Neural-network predictions for real and hypothetical materials (not simulated directly):

K (100) [Im-3m] on WSe2 (0001) [P63/mmc] was studied in ML-r2SCAN+rVV10 with HSE06 band edges (remark: this method failed a lab check), where its Schottky barrier to the conduction band equals 0.38 eV.
Within ML-r2SCAN+rVV10 with HSE06 band edges, HfW2 (110) [Fd-3m] on RuGa2 (001) [Fddd] (remark: this method failed a lab check) is found to have a Schottky barrier to the conduction band of 0.79 eV.
Within ML-r2SCAN+rVV10 with HSE06 band edges, LaTe (100) [Fm-3m] on MnO2 (100) [P42/mnm] (remark: this method failed a lab check) is found to have a Schottky barrier to the conduction band of 0.21 eV.
Within ML-r2SCAN+rVV10 with HSE06 band edges, ErAs (100) [Fm-3m] on Ta3N5 (110) [Cmcm] (remark: this method failed a lab check; 4f levels left out) is found to have a Schottky barrier to the conduction band of 0.32 eV.
Within ML-r2SCAN+rVV10 with HSE06 band edges, YSi2 (11-20) [P6/mmm] on YOF (0001) [R-3m] (remark: this method failed a lab check) is found to have a Schottky barrier to the conduction band of 2.17 eV.
Within ML-r2SCAN+rVV10 with HSE06 band edges, NiS (11-20) [R3m] on CaCl2 (010) [Pnnm] (remark: this method failed a lab check) is found to have a Schottky barrier to the conduction band of 4.03 eV.
Within ML-r2SCAN+rVV10 with HSE06 band edges, Cd (0001) [P63/mmc] on Mg2Si (111) [Fm-3m] (remark: this method failed a lab check) is found to have a Schottky barrier to the conduction band of 0.09 eV.
Within ML-r2SCAN+rVV10 with HSE06 band edges, Sb2Te (0001) [P-3m1] on HgCdTe2 (100) [P-4m2] [zincblende (110)] (remark: this method failed a lab check) is found to have a Schottky barrier to the conduction band of -0.11 eV.
Within ML-r2SCAN+rVV10 with HSE06 band edges, Pnma TiSi(110) on P63/mmc Al5C3N(0001) (remark: this method failed a lab check) is found to have a Schottky barrier to the conduction band of 0.74 eV.
Bi2Ir2O7 (111) [Fd-3m] on CaO (100) [Fm-3m], coincidence cell 2 was studied in ML-r2SCAN+rVV10 with HSE06 band edges (remark: this method failed a lab check), where its Schottky barrier to the conduction band equals 2.90 eV.
V2GaC (0001) [P63/mmc] on Bi2O2Te (103) [I4/mmm] was studied in ML-r2SCAN+rVV10 with HSE06 band edges (remark: this method failed a lab check), where its Schottky barrier to the conduction band equals -0.45 eV.
HfB2 (11-20) [P6/mmm] on Si (111) [Fd-3m] was studied in ML-r2SCAN+rVV10 with HSE06 band edges (remark: this method failed a lab check), where its Schottky barrier to the conduction band equals 0.46 eV.
Within ML-r2SCAN+rVV10 with HSE06 band edges, R-3m Y2C(0001) on P63/mmc YCuO2(10-10), fit 2 (remark: this method failed a lab check) is found to have a Schottky barrier to the conduction band of 1.34 eV.
Pnma IrSi(101) on P42/nmc ZrO2(001) was studied in ML-r2SCAN+rVV10 with HSE06 band edges (remark: this method failed a lab check), where its Schottky barrier to the conduction band equals 1.23 eV.
Within ML-r2SCAN+rVV10 with HSE06 band edges, ScPt3 (110) [Pm-3m] on GaN (111)A [F-43m] (remark: this method failed a lab check) is found to have a Schottky barrier to the conduction band of 1.29 eV.
Within ML-r2SCAN+rVV10 with HSE06 band edges, CoSi2 (110) [Fm-3m] on InSe (0001) [P63/mmc] (remark: this method failed a lab check) is found to have a Schottky barrier to the conduction band of 0.09 eV.
Within ML-r2SCAN+rVV10 with HSE06 band edges, C2/m NbSb2(10-1) on Fm-3m LiBr(100) (remark: this method failed a lab check) is found to have a Schottky barrier to the conduction band of 3.93 eV.
NbO (100) [Pm-3m] on Rb2TeCl6 (111) [Fm-3m] was studied in ML-r2SCAN+rVV10 with HSE06 band edges (remark: this method failed a lab check), where its Schottky barrier to the conduction band equals 0.66 eV.
Within ML-r2SCAN+rVV10 with HSE06 band edges, P63/mmc Tb(0001) on Pnma Tl2BeF4(100) (remark: this method failed a lab check; 4f levels left out) is found to have a Schottky barrier to the conduction band of 1.26 eV.
Within ML-r2SCAN+rVV10 with HSE06 band edges, Ti5Se4 (110) [I4/m] on Al2Ge2O7 (100) [C2/c] (remark: this method failed a lab check) is found to have a Schottky barrier to the conduction band of 1.31 eV.
SrSn (010) [Cmcm] on CdS (110) [F-43m] was studied in ML-r2SCAN+rVV10 with HSE06 band edges (remark: this method failed a lab check), where its Schottky barrier to the conduction band equals 0.05 eV.
P63/mmc Ti3AlC2(0001) on Fm-3m RbI(100) was studied in ML-r2SCAN+rVV10 with HSE06 band edges (remark: this method failed a lab check), where its Schottky barrier to the conduction band equals 0.35 eV.
NbIr (110) [P4/mmm] on NaErS2 (0001) [R-3m] was studied in ML-r2SCAN+rVV10 with HSE06 band edges (remark: this method failed a lab check; 4f levels left out), where its Schottky barrier to the conduction band equals 1.27 eV.
Fm-3m Au(111) on P21/c La2SiO5(010) was studied in ML-r2SCAN+rVV10 with HSE06 band edges (remark: this method failed a lab check), where its Schottky barrier to the conduction band equals 3.57 eV.
Within ML-r2SCAN+rVV10 with HSE06 band edges, Fm-3m ScAs(100) on C2/c SnNb2O6(001) (remark: this method failed a lab check) is found to have a Schottky barrier to the conduction band of 0.43 eV.
Within ML-r2SCAN+rVV10 with HSE06 band edges, Au (100) [Fm-3m] on SrHfO3 (101) [Pnma] (remark: this method failed a lab check) is found to have a Schottky barrier to the conduction band of 2.96 eV.
Ir (111) [Fm-3m] on Ga2O3 (10-11) [R-3c] was studied in ML-r2SCAN+rVV10 with HSE06 band edges (remark: this method failed a lab check), where its Schottky barrier to the conduction band equals 1.36 eV.
I4/mmm TiAl3(001) on C2/c Ta2O5(100) was studied in ML-r2SCAN+rVV10 with HSE06 band edges (remark: this method failed a lab check), where its Schottky barrier to the conduction band equals 0.54 eV.
Within ML-r2SCAN+rVV10 with HSE06 band edges, Sc2C (10-10) [P-3m1] on MgSiN2 (010) [Pna21], coincidence cell 2 (remark: this method failed a lab check) is found to have a Schottky barrier to the conduction band of 2.47 eV.
Within ML-r2SCAN+rVV10 with HSE06 band edges, I4/mcm Mo5Si3(100) on P63/mmc K3As(0001) (remark: this method failed a lab check) is found to have a Schottky barrier to the conduction band of -0.38 eV.
RuO2 (101) [P42/mnm] on BeSe (110) [F-43m] was studied in ML-r2SCAN+rVV10 with HSE06 band edges (remark: this method failed a lab check), where its Schottky barrier to the conduction band equals 2.44 eV.
Ni3Si (100) [Pm-3m] on LiCl (100) [Fm-3m] was studied in ML-r2SCAN+rVV10 with HSE06 band edges (remark: this method failed a lab check), where its Schottky barrier to the conduction band equals 3.37 eV.